* tetragonal GaAsS4 (P-42c), interstitial N, in the growth environment that most promotes this defect: ML-r²SCAN+rVV10 with HSE06 band edges (remark: further charges may be stable) formation energy (EF = Eg/2) 3.19 eV
* trigonal Ba2(BO3)Br (P-3m1): ML-r²SCAN optical dielectric constant 3.04
* K2RbAgS2 (Ibam): ML-r²SCAN+rVV10 r2SCAN-BTE orientationally averaged lattice thermal conductivity at 300 K in the isotopically pure limit 0.81 W/(m·K)
* Zn0.875Cd0.125Se0.3125Te0.6875/AlSb heterostructure on a (110) InAs substrate: ML-HSE06 + SOC (remark: this method failed a lab check) electron barrier from Zn0.875Cd0.125Se0.3125Te0.6875 into AlSb 0.42 eV
* tetragonal Cs4K2Rb3P3 (P4/ncc): ML-HSE06 predicted band gap Eg 0.67 eV
* monoclinic BaBi2B2O7 (C2): ML-r²SCAN static dielectric constant 15.8
* Zr(0001) on top of rutile-type RuO2(100): ML-r²SCAN+rVV10 (remark: this method failed a lab check) W_sep 6.08 J/m^2
* tetragonal MgHgZn2Se4 (I-4): ML-HSE06 predicted band gap Eg 1.91 eV